Q: What does ML-DFT-r2SCAN give for TlCuScS3 in P21/m, no. 11?
A: The interband ε2 (1.5 eV) is 1.4.

Task: estimate the ML-DFT-r2SCAN result for YCaSiGe in F-43m, no. 216.
Answer: interband ε2 (1.5 eV) 15

Q: What does ML-DFT-r2SCAN give for SrCa3Ti2Pd4 in Fdd2?
A: The interband ε2 (1.5 eV) is 20.

Task: estimate the ML-DFT-r2SCAN result for Th6ScCr4Co3C7 in R-3m, no. 166.
Answer: interband ε2 (1.5 eV) 26

Task: estimate the ML-DFT-r2SCAN result for MnAlNiPt in Pmmn, no. 59.
Answer: interband ε2 (1.5 eV) 15

Task: estimate the ML-DFT-r2SCAN result for PtPd3Sn8 in R-3.
Answer: interband ε2 (1.5 eV) 33

Task: estimate the ML-DFT-r2SCAN result for La15Cu2Se4 in I4/mmm.
Answer: interband ε2 (1.5 eV) 26

Task: estimate the ML-DFT-r2SCAN result for Mg5Ag6Te in Immm, no. 71.
Answer: interband ε2 (1.5 eV) 26

Task: estimate the ML-DFT-r2SCAN result for Y3PdCu2Si3 in P-62m, no. 189.
Answer: interband ε2 (1.5 eV) 19

Task: estimate the ML-DFT-r2SCAN result for Sr5PdAu2 in Pbam, no. 55.
Answer: interband ε2 (1.5 eV) 17

Q: What does ML-DFT-r2SCAN give for Zr2CoZn in P4/mmm, no. 123?
A: The interband ε2 (1.5 eV) is 24.

Task: estimate the ML-r²SCAN+rVV10 result for LaUBi4 in P63mc.
Answer: interband ε2 (1.5 eV) 23

Q: What does ML-DFT-r2SCAN give for Al20Ga3Cu35Si2 in P-4m2, no. 115?
A: The interband ε2 (1.5 eV) is 30.

Q: What does ML-DFT-r2SCAN give for CeScGa4CuPt in Pm, no. 6?
A: The interband ε2 (1.5 eV) is 29.

Task: estimate the ML-DFT-r2SCAN result for La2Pd2Pt6P in Amm2, no. 38.
Answer: interband ε2 (1.5 eV) 31

Q: What does ML-DFT-r2SCAN give for ZnInAs2 in Cmcm, no. 63?
A: The interband ε2 (1.5 eV) is 9.

Q: What does ML-DFT-r2SCAN give for Mo6V2Si in Fm-3m, no. 225?
A: The interband ε2 (1.5 eV) is 42.

Task: estimate the ML-DFT-r2SCAN result for BaRh2In5 in P42/mnm, no. 136.
Answer: interband ε2 (1.5 eV) 24

Task: estimate the ML-DFT-r2SCAN result for Ti4Al4MoPdPt in Amm2.
Answer: interband ε2 (1.5 eV) 33

Q: What does ML-r²SCAN+rVV10 give for LaZn in Cmcm, no. 63?
A: The interband ε2 (1.5 eV) is 28.

Task: estimate the ML-DFT-r2SCAN result for CuPtGaAl in P4mm, no. 99.
Answer: interband ε2 (1.5 eV) 21

Q: What does ML-DFT-r2SCAN give for LaW4Ru2 in P42/mnm, no. 136?
A: The interband ε2 (1.5 eV) is 37.

Q: What does ML-DFT-r2SCAN give for MnCu5Sn2 in Amm2, no. 38?
A: The interband ε2 (1.5 eV) is 32.

Q: What does ML-DFT-r2SCAN give for Ag3Mg4Zn2 in C2/m, no. 12?
A: The interband ε2 (1.5 eV) is 25.